Estimated by a model fitted to DFT

We ran ML-estimated HSE06 hybrid DFT on the (Se_{O}–H_{i}) defect complex in baddeleyite-type HfO2 and found that its binding energy for neutral pair from neutral constituents (isolated defects minus complex) is 0.43 eV.
We ran ML-predicted HSE06 hybrid DFT on the (Si_{i}–Si_{i}) defect complex in diamond cubic Si (Fd-3m, #227) and found that its binding energy for neutral pair from neutral constituents (isolated defects minus complex) is 3.64 eV.
We ran surrogate HSE06 hybrid DFT on the (La_{Ga}–Mn_{i}) defect complex in wurtzite GaN (remark: shallow levels aren't counted) and found that its double donor level (2+/+) above Ev is 1.63 eV.
When the (C_{O}–N_{i}) defect complex in beta-Ga2O3 is calculated with estimated HSE06 hybrid DFT (remark: shallow levels aren't counted), the transition level (3+/+) above Ev is 2.57 eV.
When the (Mg_{Ga}–Ni_{Ga}) defect complex in ZB GaAs is calculated with estimated HSE06 hybrid DFT (remark: shallow levels aren't counted), the double acceptor level (-/2-) above Ev is 0.46 eV.
We ran surrogate HSE06 hybrid DFT on the (Be_{Al}–Nb_{Al}) defect complex in rhombohedral LaAlO3 and found that its binding energy for (Be_{Al}-Nb_{Al})^- formed from Be_{Al}^- + Nb_{Al}^0 (isolated defects minus complex) is 0.19 eV.
We ran ML-estimated HSE06 hybrid DFT on La on Al's site next to interstitial Cu in α-Al2O3 (R-3c) (remark: shallow levels aren't counted) and found that its double donor level (2+/+) below Ec is 5.3 eV.
When carbon hopping between interstitial positions in bixbyite In2O3 (Ia-3, #206) (charge state +4) is calculated with ML-estimated r2SCAN meta-GGA, the migration barrier is 1.74 eV.
When S on O's site next to W on Zr's site in monoclinic ZrO2 (P21/c) is calculated with estimated HSE06 hybrid DFT (remark: shallow levels aren't counted), the transition level (4+/2+) above Ev is 1.5 eV.
When the (Sb_{Y}–C_{i}) defect complex in cubic Y2O3 (Ia-3, #206) is calculated with estimated HSE06 hybrid DFT, the binding energy for (Sb_{Y}-C_{i})^2- formed from Sb_{Y}^0 + C_{i}^2- (isolated defects minus complex) is 1.25 eV.
When Re on Si's site next to interstitial Na in beta-Si3N4 (P63/m) is calculated with ML-predicted HSE06 hybrid DFT, the binding energy for (Re_{Si}-Na_{i})^2- formed from Re_{Si}^- + Na_{i}^- (isolated defects minus complex) is 1.81 eV.
When Cr migration by the interstitial mechanism in GeO2 (P42/mnm) (rutile, charge 0) is calculated with ML-r2SCAN meta-GGA, the migration barrier is 0.94 eV.
When Be on In's site next to Mg on Ga's site in InGaZnO4 (P2/m) (an ordered alloy) is calculated with ML-predicted HSE06 hybrid DFT, the binding energy for (Be_{In}-Mg_{Ga})^- formed from Be_{In}^0 + Mg_{Ga}^- (isolated defects minus complex) is 0.24 eV.
When the (Re_{Ti}–V_{O}) defect complex in rutile (TiO2) is calculated with ML-estimated HSE06 hybrid DFT, the binding energy for (Re_{Ti}-V_{O})^5+ formed from Re_{Ti}^3+ + V_{O}^2+ (isolated defects minus complex) is -0.03 eV.
We ran surrogate r2SCAN meta-GGA on vacancy-mediated vanadium diffusion on the copper sublattice in fcc Cu (Fm-3m, #225) and found that its migration barrier is 0.77 eV.
When bromine hopping between interstitial positions in hexagonal La2O3 (P-3m1, #164) (charge state -1) is calculated with ML-predicted r2SCAN meta-GGA, the migration barrier is 0.9 eV.
When the (Fe_{Ga}–Hf_{Ga}) defect complex in zinc-blende GaP is calculated with surrogate HSE06 hybrid DFT (remark: shallow levels aren't counted), the donor level (+/0) above Ev is 0.49 eV.
When the (Ga_{Cd}–Re_{Cd}) defect complex in zinc-blende CdTe is calculated with ML-HSE06 hybrid DFT, the binding energy for neutral pair from neutral constituents (isolated defects minus complex) is 0.06 eV.
When the (B_{Si}–Sr_{C}) defect complex in 4H-SiC (P63mc, #186) is calculated with ML-predicted HSE06 hybrid DFT, the binding energy for (B_{Si}-Sr_{C})^2- formed from B_{Si}^- + Sr_{C}^- (isolated defects minus complex) is 1.3 eV.
When Si on Ca's site next to Si on Ca's site in CaF2 (Fm-3m) is calculated with ML-HSE06 hybrid DFT (remark: shallow levels aren't counted), the transition level (2-/4-) below Ec is 0.3 eV.
We ran surrogate HSE06 hybrid DFT on Be on Sc's site next to interstitial N in cubic Sc2O3 (Ia-3) (remark: shallow levels aren't counted) and found that its triple acceptor level (2-/3-) above Ev is 4.63 eV.
When the (Ba_{Hf}–Li_{Zr}) defect complex in HfZrO4 (Pc, #7) (modeled as an ordered alloy) is calculated with ML-HSE06 hybrid DFT, the binding energy for neutral pair from neutral constituents (isolated defects minus complex) is 2.06 eV.
When Fe on Al's site next to Ti on Al's site in wurtzite AlN (P63mc) is calculated with estimated HSE06 hybrid DFT (remark: shallow levels aren't counted), the double acceptor level (-/2-) above Ev is 5.47 eV.
We ran ML-predicted HSE06 hybrid DFT on the (Nb_{Si}–Cu_{i}) defect complex in Si2N2O (Cmc21, #36) and found that its binding energy for neutral pair from neutral constituents (isolated defects minus complex) is 2.33 eV.